Machine-learning estimates, not calculations

At the estimated DFT (r2SCAN) level, v_C-mediated Cu_C diffusion in 4H-silicon carbide (q = -1) shows a migration barrier of 4.16 eV.
According to surrogate hybrid DFT (HSE06), the Mo-In pair (Mo_Ga–In_Ga) in beta-gallium(III) oxide (remark: shallow levels aren't counted) has a (2+/1+) level relative to the valence band maximum of 2.04 eV.
At the ML-estimated hybrid DFT (HSE06) level, the In-I pair (In_Ga–I_N) in hexagonal gallium(III) nitride shows a binding energy of the complex (I_N^2+ + In_Ga^0 → (I_N-In_Ga)^2+, positive means attraction) of -0.07 eV.
At the estimated hybrid DFT (HSE06) level, the K-Al pair (K_i–Al_Zn) in zinc blende ZnSe shows a binding energy of the complex (Al_Zn^1+ + K_i^1+ → (Al_Zn-K_i)^2+, positive means attraction) of -0.35 eV.
According to ML-predicted hybrid DFT (HSE06), the Na-Al pair (Na_i–Al_Hf) in monoclinic hafnia (P21/c, monoclinic) has a binding energy of the complex (Al_Hf^0 + Na_i^1+ → (Al_Hf-Na_i)^1+, positive means attraction) of 0.84 eV.
At the ML-DFT (r2SCAN) level, W hopping between interstitial positions in bixbyite indium(III) oxide (q = +2) shows a migration barrier of 1.85 eV.
According to ML-estimated hybrid DFT (HSE06), P on Zr's site next to Ti on Zr's site in monoclinic ZrO2 (P21/c) has a binding energy of the complex (neutral defects, positive means attraction) of 1.13 eV.
At the ML-hybrid DFT (HSE06) level, the Sr-Be pair (Sr_B–Be_B) in c-boron nitride shows a binding energy of the complex (neutral defects, positive means attraction) of 2.13 eV.
According to estimated hybrid DFT (HSE06), the S-Ca pair (S_O–Ca_Si) in quartz (silicon dioxide) (P3221, trigonal) has a binding energy of the complex (Fermi level at the valence band maximum, positive means attraction) of 5.18 eV.
According to ML-predicted DFT (r2SCAN), Mo migration by the interstitial mechanism in Cu2O (Pn-3m) (cuprite, charge 0) has a migration barrier of 0.69 eV.
At the estimated hybrid DFT (HSE06) level, Ga on C's site next to Sn on C's site in C (Fd-3m) shows a binding energy of the complex (Ga_C^1- + Sn_C^0 → (Ga_C-Sn_C)^1-, positive means attraction) of -2.42 eV.
At the ML-hybrid DFT (HSE06) level, Hf on In's site next to interstitial Fe in InGaZnO4 (P2/m) (an ordered alloy) shows a binding energy of the complex (neutral defects, positive means attraction) of 0.1 eV.